Output of a DFT surrogate for known or invented materials.

Q: What does ML-r²SCAN give for Li3MgPt2 in Pmm2, orthorhombic?
A: The estimated band gap is 0.00 eV.